{"compound": "MgSc2SnO6", "space_group": "R3", "method": "ML-r2SCAN shifted to the HSE06 gap", "refractive index at long wavelengths": 1.93}
{"compound": "MnZnSn2Mo6W3O24", "space_group": "C2/m", "method": "ML-r2SCAN+U shifted to the HSE06 gap", "refractive index at long wavelengths": 2.64}
{"compound": "Sc6WO12", "space_group": "R-3", "method": "ML-r2SCAN shifted to the HSE06 gap", "refractive index at long wavelengths": 2.10}
{"compound": "Ag3SiF7", "space_group": "Cm", "method": "ML-r2SCAN shifted to the HSE06 gap", "refractive index at long wavelengths": 1.65}
{"compound": "C4H6Mn2O6", "space_group": "P2_1/c", "method": "ML-r2SCAN+U+rVV10 shifted to the HSE06 gap", "refractive index at long wavelengths": 1.67}
{"compound": "NaGdEuF6", "space_group": "P3", "method": "ML-r2SCAN shifted to the HSE06 gap", "refractive index at long wavelengths": 1.567}
{"compound": "SrEr2AgSeO4", "space_group": "P-1", "method": "ML-r2SCAN shifted to the HSE06 gap", "refractive index at long wavelengths": 2.41}
{"compound": "TmMn4Tl2AgS10", "space_group": "P-1", "method": "ML-r2SCAN shifted to the HSE06 gap", "refractive index at long wavelengths": 3.26}
{"compound": "AlAm3O6", "space_group": "Cmc2_1", "method": "ML-r2SCAN shifted to the HSE06 gap", "refractive index at long wavelengths": 2.14}
{"compound": "Na2Be3S4", "space_group": "C2/m", "method": "ML-r2SCAN+rVV10 shifted to the HSE06 gap", "refractive index at long wavelengths": 2.08}
{"compound": "SrNa2ZrF8", "space_group": "Pmmm", "method": "ML-r2SCAN shifted to the HSE06 gap", "refractive index at long wavelengths": 1.469}
{"compound": "Nd3NiGaSe7", "space_group": "P6_3", "method": "ML-r2SCAN shifted to the HSE06 gap", "refractive index at long wavelengths": 2.72}
{"compound": "La2SF4", "space_group": "P4_2/mnm", "method": "ML-r2SCAN shifted to the HSE06 gap", "refractive index at long wavelengths": 1.91}
{"compound": "RbLiMgF4", "space_group": "I4mm", "method": "ML-r2SCAN shifted to the HSE06 gap", "refractive index at long wavelengths": 1.416}
{"compound": "C26H32F2Te2", "space_group": "P-1", "method": "ML-r2SCAN+rVV10 shifted to the HSE06 gap", "refractive index at long wavelengths": 1.84}
{"compound": "RbBiS2", "space_group": "R-3m", "method": "ML-r2SCAN+rVV10 shifted to the HSE06 gap", "refractive index at long wavelengths": 2.70}
{"compound": "BaBi2SnS6", "space_group": "P-1", "method": "ML-r2SCAN shifted to the HSE06 gap", "refractive index at long wavelengths": 2.89}
{"compound": "ThAs2O6F2", "space_group": "P-3m1", "method": "ML-r2SCAN+rVV10 shifted to the HSE06 gap", "refractive index at long wavelengths": 1.68}
{"compound": "Cs4TeSCl4F8", "space_group": "P1", "method": "ML-r2SCAN+rVV10 shifted to the HSE06 gap", "refractive index at long wavelengths": 1.67}
{"compound": "C16Ag12SrN6O4", "space_group": "C2/c", "method": "ML-r2SCAN+rVV10 shifted to the HSE06 gap", "refractive index at long wavelengths": 2.22}
{"compound": "P9H9BN6O3", "space_group": "P63/m", "method": "ML-r2SCAN+rVV10 shifted to the HSE06 gap", "refractive index at long wavelengths": 2.00}
{"compound": "Sr(HSeO3)2", "space_group": "P21/m", "method": "ML-r2SCAN shifted to the HSE06 gap", "refractive index at long wavelengths": 1.74}
{"compound": "Ca3In2N4", "space_group": "C2/c", "method": "ML-r2SCAN shifted to the HSE06 gap", "refractive index at long wavelengths": 2.46}
{"compound": "Sr4Mg6Po3Bi2I8", "space_group": "I-4", "method": "ML-r2SCAN+rVV10 shifted to the HSE06 gap", "refractive index at long wavelengths": 2.41}
{"compound": "CoTaBr6", "space_group": "F-43m", "method": "ML-r2SCAN+U+rVV10 shifted to the HSE06 gap", "refractive index at long wavelengths": 2.12}
{"compound": "Rb2Pb(SeO3)2", "space_group": "R-3m", "method": "ML-r2SCAN shifted to the HSE06 gap with spin–orbit coupling", "refractive index at long wavelengths": 1.86}
{"compound": "LiBaBO3", "space_group": "P2_1/c", "method": "ML-r2SCAN shifted to the HSE06 gap", "refractive index at long wavelengths": 1.71}
{"compound": "SiTe2As2S2", "space_group": "C2/m", "method": "ML-r2SCAN+rVV10 shifted to the HSE06 gap", "refractive index at long wavelengths": 3.93}
{"compound": "RbTaOCl4", "space_group": "C2", "method": "ML-r2SCAN+rVV10 shifted to the HSE06 gap", "refractive index at long wavelengths": 1.89}
{"compound": "CsC2N7O6", "space_group": "P-1", "method": "ML-r2SCAN shifted to the HSE06 gap", "refractive index at long wavelengths": 1.69}
{"compound": "Rb2TaSAt5", "space_group": "I4mm", "method": "ML-r2SCAN+rVV10 shifted to the HSE06 gap", "refractive index at long wavelengths": 2.41}
{"compound": "Ba3ZnS4", "space_group": "P-43m", "method": "ML-r2SCAN shifted to the HSE06 gap", "refractive index at long wavelengths": 2.11}